Estimates, from a fitted model

Columns: ML-estimated a lattice parameter [nm]; ML-estimated thermal conductivity [W/(m K)]
Na2PtC6N6 [P-31m, no. 162] 0.823 3.30
KNa3Ga4O8 [R-3, no. 148] 0.637 4.22
Na2Ge2Ta2O [I4/mmm, no. 139] 0.4867 3.00
K2Sr2CoTe2O2 [I4/mmm, no. 139] 0.4657 1.47
Lu0.96Rh0.04Mg [Pm-3m] 0.3694 20.8
MgOs2 [P6_3/mmc, no. 194] 0.4366 18.2
Zr2SbN [P6_3/mmc, no. 194] 0.3490 14.8
CaTi4(MnO4)3 [Im-3, no. 204] 0.695 2.45
Te2Ag0.5Cu0.09InAu0.36 [I-42d, no. 122] 0.656 0.94
La2Cd3Cu9P7 [P-6, no. 174] 0.951 4.95
SrSbTe [P6_3/mmc, no. 194] 0.5266 1.14
Sr3In2O5Fe2As2 [I4/mmm, no. 139] 0.3963 2.45
BaTi0.24Mn0.76O3 [R-3m] 0.5527 1.71
DyO2 [I4/mmm, no. 139] 0.4498 5.3
Cu3NZn [Pm-3m, no. 221] 0.3871 12.7
LiCoSe2 [R-3c, no. 167] 0.3962 2.56
Nb2Co12P7 [P-6] 0.891 3.45
CuH5C2SBrN [P31c] 0.955 1.17
GaCoNiPt [Fm-3m, no. 225] 0.4586 34.1
Cs2RbPdF5 [P4/mbm, no. 127] 0.809 0.83